Surrogate-model predictions

Crystal & Theory & Remark & Work of separation W$_{sep}$ [J/m2] \\
\hline
TiSi$_{2}$(111) [Fddd] on a Li(110) [Im$\bar{3}$m] substrate & ML-r²SCAN+rVV10 & - & 1.86 \\
R-3m Y2C(0001) on Fm-3m DyH2(110) & ML-r²SCAN+rVV10 & - & 1.34 \\
V$_{3}$Ge(110) [Pm$\bar{3}$n] on a Nb$_{2}$B$_{3}$(010) [Cmcm] substrate & ML-r²SCAN+rVV10 & - & 5.56 \\
V(110)/TiO2-terminated cubic perovskite-type SrTiO$_{3}$(001) interface & ML-r²SCAN+rVV10 & this method failed a lab check: a work of adhesion's change between two substrates & 2.97 \\
YCuS$_{2}$(100) [Pnma] on a RbHoS$_{2}$(10$\bar{1}$4) [R$\bar{3}$m] substrate & ML-r²SCAN+rVV10 & - & 0.59 \\
Sr$_{2}$GeSe$_{4}$(010) [Ama2] on a K$_{2}$S$_{3}$(100) [Cmc2$_{1}$] substrate & ML-r²SCAN+rVV10 & - & 0.76 \\
Ag(001)/SiO$_{2}$(001) (α-cristobalite type) interface & ML-r²SCAN+rVV10 & this method failed a lab check: a work of adhesion's change between two substrates & 1.14 \\
Zr(0001) on B-ended TiB2(0001) (aluminium diboride structure) & ML-r²SCAN+rVV10 & this method has passed no lab check, and failed one on pairs that react & 7.43 \\
Ta(100) [Im$\bar{3}$m] on an IrGe$_{4}$(10$\bar{1}$0) [P3$_{1}$21] substrate & ML-r²SCAN+rVV10 & - & 3.89 \\
As$_{2}$Te$_{3}$(001) [C2/m] on a CaNb$_{2}$O$_{6}$(100) [Pbcn] substrate & ML-r²SCAN+rVV10 & - & 0.35 \\
Pm-3m CuAu3(100) on P63/mmc PtSn(10-10) & ML-r²SCAN+rVV10 & - & 2.09 \\
Fdd2 Y3Ge5(001) on P63mc MoN(10-10) & ML-r²SCAN+rVV10 & - & 2.49 \\